Learned estimates of DFT results for materials that may not exist (not simulated directly).

- cubic F7 Pd1 Ta1(2 1 0) surface [P2$_{1}$3]: ML-r²SCAN+rVV10 ionization potential 8.34 eV
- orthorhombic Mg2 O4 Zr1(1 0 0) surface [Pnma]: ML-r²SCAN ionization potential 5.87 eV
- Cd4Se3S [P-43m], (111) surface: ML-r²SCAN ionization potential 5.80 eV
- rhombohedral Be4 N2 O1(01$\bar{1}$5) surface [R3m]: ML-r²SCAN+U ionization potential 5.23 eV
- BaErCCl [P63mc], (10-10) surface: ML-r²SCAN (remark: 4f levels left out) ionization potential 2.60 eV
- rhombohedral Ge1 La2 Ni1 O6(10$\bar{1}$4) surface [R$\bar{3}$]: ML-r²SCAN ionization potential 5.83 eV
- tetragonal Bi1 Ga2 P1(1 1 0) surface [I$\bar{4}$2d]: ML-r²SCAN ionization potential 4.69 eV
- monoclinic Mo2 O8 Sn1(3 0 $\bar{1}$) surface [C2]: ML-r²SCAN ionization potential 8.43 eV
- triclinic Co1 O7 Ti3(0 0 1) surface [P$\bar{1}$]: ML-r²SCAN ionization potential 5.73 eV
- tetragonal As2 In1 K1 Zn1(1 0 1) surface [P4$_{2}$/mmc]: ML-r²SCAN+rVV10 ionization potential 3.77 eV
- monoclinic Br5 I1 In6(0 0 1) surface [C2/m]: ML-r²SCAN+rVV10 ionization potential 4.92 eV
- rhombohedral Cu1 F6 Th1(10$\bar{1}$4) surface [R$\bar{3}$m]: ML-r²SCAN ionization potential 7.32 eV
- monoclinic Cs1 F2 O2 Sb1(0 1 0) surface [Pc]: ML-r²SCAN ionization potential 5.49 eV
- rhombohedral lanthanum oxide(10$\bar{1}$4) surface [R$\bar{3}$m]: ML-r²SCAN+rVV10 ionization potential 4.84 eV
- tetragonal F1 La1 Te1(0 0 1) surface [P4/nmm]: ML-r²SCAN ionization potential 6.02 eV
- Ag2GeF6 [P-3m1], (0001) surface: ML-r²SCAN ionization potential 7.27 eV
- tetragonal lithium orthovanadate(1 0 3) surface [I4/mmm]: ML-r²SCAN ionization potential 5.63 eV
- orthorhombic Pb3 S4 Zn1(0 1 0) surface [Pmn2$_{1}$]: ML-r²SCAN ionization potential 4.96 eV
- rhombohedral F6 Ga1 Hg3(0001) surface [R$\bar{3}$m]: ML-r²SCAN ionization potential 7.05 eV
- monoclinic H5 K1 O8 P2(1 2 0) surface [P2$_{1}$/c]: ML-r²SCAN ionization potential 7.48 eV
- triclinic magnesium pyroborate(0 1 0) surface [P$\bar{1}$]: ML-r²SCAN ionization potential 6.36 eV
- rhombohedral Cu3 Sb1 Te3(10$\bar{1}$1) surface [R$\bar{3}$]: ML-r²SCAN+rVV10 ionization potential 4.68 eV
- orthorhombic zirconia(1 0 1) surface [Pnma]: ML-r²SCAN+U ionization potential 7.36 eV
- monoclinic C$_{30}$H$_{30}$Fe$_{2}$N$_{6}$O$_{11}$(1 0 1) surface [C2]: ML-r²SCAN+rVV10 ionization potential 4.39 eV